README: all listed values are machine-learned estimates of what the stated method would give and should not be cited as calculations or measurements. Some random noise has been added.

The table lists the surrogate HSE06 pairwise binding energy for quartz-type GeO2 containing La occupying one Ge site and Sn occupying one Ge site as nearest neighbours (remark: all defects neutral) as 0.21 eV.
For a defect pair in SiGe (F-43m) with a single Sc atom replacing Si next to a single Ru interstitial (remark: all defects neutral), the pairwise binding energy at the surrogate HSE06 level of theory is 1.50 eV.
Next is a vacancy with one Be and one N on neighbouring lattice sites in Ge (Fd-3m), where surrogate HSE06 puts the total binding energy (fully separated minus clustered, neutral charge states throughout) at 2.2 eV.
System: an interface holding 0.44 ML of S between Cr(110) and Fe2P-type Pd2Si(11-21) (remark: this method has passed no lab check, and failed one on pairs that react); functional: surrogate r2SCAN+rVV10; relaxed work of adhesion: 1.13 J/m².
The value we adopt for the surrogate HSE06 defect binding energy (pair and separate parts all uncharged, positive means bound) of the 1NN complex of the Fe-on-Ge substitution with Se on the Si sublattice in SiGe, ordered as zinc blende (the real alloy is random) is 2.29 eV.
